# Estimates from a network trained on simulations for possibly hypothetical materials (not calculations)

Au3PSe4 (I-42m), Au_P + P_Au antisite pair, charge: 0; ML-r2SCAN; formation energy of a pair of neighbouring anti-site defects: 1.54 eV
Sr4Rh3Ga (Pmm2); ML-r2SCAN; modulus of rigidity (G): 19.0 GPa
Pm-3m VTc (100) contact to I4/mmm BaO2 (001); ML-r2SCAN+rVV10 with HSE06 band edges (remark: this method failed a lab check); electron Schottky barrier: 2.23 eV
Rb3LuIn2Te5Se (R-3m), Te on Rb's site; ML-r2SCAN+rVV10 with HSE06 band edges (remark: further charges may be stable); charge-state transition level (0/−) referenced to the VBM: 0.87 eV
Ca2As2O5 (P21/m), N on O's site; ML-r2SCAN with HSE06 band edges (remark: further charges may be stable); charge-state transition level (+/0) referenced to the VBM: 0.60 eV
a-SiO2/a-HfO2 heterostructure with a ternary oxide interlayer of 75 cation% Eu and 25 cation% Mg; ML-r2SCAN (remark: a learned potential made the glass; this method failed a lab check; the HfO2 is largely crystalline); threshold voltage shift: -0.402 V
Sc18Mo2O30(SeO6) (P-3), (0001) surface; ML-r2SCAN; specific surface energy: 0.85 J m⁻²
SrSi(VO4)2 (C2/m); ML-r2SCAN; hole mass: 2.14 m_0